Compound & Theory & Interface energy [J m⁻²] \\
\hline
Mo$_2$C/In$_2$AsP(001) & ML-r²SCAN & 1.30 \\
TiIr$_3$/AlGaN$_2$(000-1) & ML-r²SCAN & 1.73 \\
TiPt$_3$/InAs(100) & ML-r²SCAN & 0.88 \\
ScAu/ZnSe(001) & ML-r²SCAN & -0.51 \\
HfSn/β-Ga$_2$O$_3$(001) & ML-r²SCAN & -2.53 \\
La/ZnSe(110) & ML-r²SCAN & -4.49 \\
BePd/CdSe(10-10) & ML-r²SCAN & 0.79 \\
VP$_4$/β-Ga$_2$O$_3$(010) & ML-r²SCAN & 1.43 \\
YGa$_6$/GaN(10-10) & ML-r²SCAN & 0.81 \\
PdSn$_4$/GaP(110) & ML-r²SCAN & 0.74 \\
ScGe/ZnS(001) & ML-r²SCAN & -1.00 \\
BeCu/SiGe(110) & ML-r²SCAN & 1.18 \\
V$_3$Ir/CdTe(110) & ML-r²SCAN & 1.62 \\
Pt$_2$Si/GaP(100) & ML-r²SCAN & 0.84 \\
NiGe/ZnS(110) & ML-r²SCAN & 1.37 \\
Nb$_6$C$_5$/CdTe(110) & ML-r²SCAN & 1.36 \\